Machine-learning estimates, not calculations

| compound | case | method | remark | thermodynamic charge transition level (+2/0) from the valence band [eV] |
|---|---|---|---|---|
| bixbyite In2O3 | S in place of one O atom next to an Y_In substitution | ML-estimated HSE06 | shallow levels aren't counted | 1.65 |